Task: estimate the ML-r²SCAN+U result for Mg5Fe2CoGe2O12 (R-3m).
Answer: electron effective mass m* 0.4 m_0

Q: What does ML-DFT-r2SCAN give for Cs3Na8Sb3S15 (#33)?
A: The electron effective mass m* is 1.8 m_0.

Q: What does ML-DFT-r2SCAN give for Mg2TiSe4 (#63)?
A: The electron effective mass m* is 1.1 m_0.

Task: estimate the ML-DFT-r2SCAN result for K2NaTlF6 (#225).
Answer: electron effective mass m* 0.8 m_0

Q: What does ML-r²SCAN+U give for Na2TlMnF8 (#12)?
A: The electron effective mass m* is 3 m_0.

Task: estimate the ML-DFT-r2SCAN result for Cs14Ti5SO16 (#35).
Answer: electron effective mass m* 1.0 m_0

Task: estimate the ML-r²SCAN+rVV10 result for SrAg2SiS4 (#111).
Answer: electron effective mass m* 0.26 m_0

Q: What does ML-r²SCAN+rVV10 give for C2H8ONI (#2)?
A: The electron effective mass m* is 0.9 m_0.

Task: estimate the ML-r²SCAN+rVV10 result for C15H13OsN2OS (#4).
Answer: electron effective mass m* 10 m_0

Q: What does ML-r²SCAN+rVV10 give for CaSc2S4 (#63)?
A: The electron effective mass m* is 0.6 m_0.

Task: estimate the ML-r²SCAN+U result for SrPb2MnBr8 (#10).
Answer: electron effective mass m* 0.9 m_0

Q: What does ML-DFT-r2SCAN give for MgHgS2 (Pna21)?
A: The electron effective mass m* is 0.22 m_0.

Q: What does ML-r²SCAN+U give for ScCrH6N2F6 (#39)?
A: The electron effective mass m* is 5 m_0.

Q: What does ML-DFT-r2SCAN give for Er3ScS6 (#58)?
A: The electron effective mass m* is 0.5 m_0.

Task: estimate the ML-DFT-r2SCAN result for Rb2ScInO4 (#164).
Answer: electron effective mass m* 0.4 m_0

Task: estimate the ML-r²SCAN+U result for BaCr2(Sb2O7)2 (#2).
Answer: electron effective mass m* 0.5 m_0

Task: estimate the ML-DFT-r2SCAN result for TlBrF (#6).
Answer: electron effective mass m* 0.9 m_0

Task: estimate the ML-r²SCAN+rVV10 result for C3H12BrNaO8P2 (#2).
Answer: electron effective mass m* 0.9 m_0

Q: What does ML-DFT-r2SCAN give for InAgCaF6 (P42nm)?
A: The electron effective mass m* is 0.6 m_0.

Task: estimate the ML-DFT-r2SCAN result for KRb2Np3Zn6Sb6O6 (P-1).
Answer: electron effective mass m* 1.6 m_0

Task: estimate the ML-DFT-r2SCAN result for Y3InN4 (#194).
Answer: electron effective mass m* 0.3 m_0

Q: What does ML-DFT-r2SCAN give for CaSn3F12 (#87)?
A: The electron effective mass m* is 1.1 m_0.

Q: What does ML-DFT-r2SCAN give for CaCuCl6 (#12)?
A: The electron effective mass m* is 4 m_0.

Q: What does ML-r²SCAN+rVV10 give for Sn2RuSe6 (#146)?
A: The electron effective mass m* is 1.2 m_0.

Q: What does ML-HSE06 with spin-orbit coupling where it matters give for HgZn2SbI3 (#25) (carriers: both)?
A: The electron effective mass m* is 0.19 m_0.

Task: estimate the ML-r²SCAN+rVV10 result for C14H28MnAg2O12S2 (#2).
Answer: electron effective mass m* 3 m_0

Task: estimate the ML-DFT-r2SCAN result for SrZr2Ta2Sn2O14 (#65).
Answer: electron effective mass m* 0.8 m_0

Task: estimate the ML-r²SCAN+rVV10 result for C4H8Br4STe (C2/c).
Answer: electron effective mass m* 1.4 m_0

Q: What does ML-DFT-r2SCAN give for SrO2 (#71)?
A: The electron effective mass m* is 0.7 m_0.

Q: What does ML-r²SCAN+rVV10 give for YGaTe2 (#32)?
A: The electron effective mass m* is 0.4 m_0.

Q: What does ML-DFT-r2SCAN give for K5RbBF9 (Pbam)?
A: The electron effective mass m* is 0.6 m_0.

Q: What does ML-r²SCAN+rVV10 give for Rb4CrICl2 (I4/mmm)?
A: The electron effective mass m* is 1.0 m_0.